Surrogate-model predictions

| Crystal | Theory | Remark | Result |
|---|---|---|---|
| fcc Co(100) grown on CdZnTe2(100) [zincblende (110)] | estimated r²SCAN+rVV10 | this method failed a lab check: work of separation | work of separation per unit area 1.6 J/m² |
| SrCuAs(10-10) grown on ZnCr2O4(100) | estimated r²SCAN+rVV10 | - | work of separation per unit area 2.2 J/m² |
| NdGa2(0001) grown on Ba2ZrS4(001) | estimated r²SCAN+rVV10 | this method failed a lab check: work of separation | work of separation per unit area 1.3 J/m² |
| Imma BaAg2(011) on P63/mmc Re(10-10) | estimated r²SCAN+rVV10 | - | work of separation per unit area 2.4 J/m² |
| AlSb(110) grown on CaAgAs(10-10) | estimated r²SCAN+rVV10 | - | work of separation per unit area 1.1 J/m² |
| NiSb2(010) grown on Cu2CdSnTe4(101) | estimated r²SCAN+rVV10 | this method failed a lab check: work of separation | work of separation per unit area 0.7 J/m² |
| TiSi2(001) (Fddd) grown on PdTe2(0001) | estimated r²SCAN+rVV10 | - | work of separation per unit area 1.5 J/m² |
| TiSe2(0001) grown on TlBiS2(0001) | estimated r²SCAN+rVV10 | this method failed a lab check: work of separation | work of separation per unit area 0.3 J/m² |
| Al(100) grown on NiGe(101) | estimated r²SCAN+rVV10 | - | work of separation per unit area 2.8 J/m² |
| AlGaN2(010) [wurtzite (10-10)] grown on Tl2O(0001) | estimated r²SCAN+rVV10 | - | work of separation per unit area 0.7 J/m² |
| Fe3Al2Si4(010) grown on Li2Se(111) | estimated r²SCAN+rVV10 | this method failed a lab check: work of separation | work of separation per unit area 0.9 J/m² |
| P-3m1 La2O2S(0001) on P-3m1 TiS2(0001) | estimated r²SCAN+rVV10 | - | work of separation per unit area 0.4 J/m² |
| HfMo2(100) grown on V3Sn(100) | estimated r²SCAN+rVV10 | - | work of separation per unit area 4.7 J/m² |
| WC(10-10) grown on Co2MnSi(110) | estimated r²SCAN+rVV10 | - | work of separation per unit area 4.3 J/m² |
| CuAu(101) in contact with RuO2(110) (rutile structure) | estimated r²SCAN+rVV10 | this method has passed no lab check, and failed one on pairs that react | interface separation energy 1.5 J/m² |
| TiAlN2(110) [rock salt (100)] grown on CuAlTe2(001) | estimated r²SCAN+rVV10 | this method failed a lab check: work of separation | work of separation per unit area 0.7 J/m² |
| RuSb2(101) grown on Ba3In2O6(001) | estimated r²SCAN+rVV10 | - | work of separation per unit area 0.9 J/m² |
| VIr3(111) grown on CaMg2Bi2(0001) | estimated r²SCAN+rVV10 | this method failed a lab check: work of separation | work of separation per unit area 2.1 J/m² |
| In(001) grown on NbRh3(100) | estimated r²SCAN+rVV10 | - | work of separation per unit area 3.4 J/m² |
| Ta(110) in contact with Si-terminated W5Si3(110) (W5Si3 structure) | estimated r²SCAN+rVV10 | this method has passed no lab check, and failed one on pairs that react | interface separation energy 4.5 J/m² |
| WSi2(101) grown on PbF2(111) | estimated r²SCAN+rVV10 | this method failed a lab check: work of separation | work of separation per unit area 0.7 J/m² |
| ThS2(100) grown on PbS(100) | estimated r²SCAN+rVV10 | - | work of separation per unit area 0.3 J/m² |
| Th(111) grown on Co2FeAl(100) | estimated r²SCAN+rVV10 | - | work of separation per unit area 4.2 J/m² |
| Sb(0001) in contact with V2C(111) (ζ-Fe2N structure) | estimated r²SCAN+rVV10 | this method has passed no lab check, and failed one on pairs that react | interface separation energy 1.9 J/m² |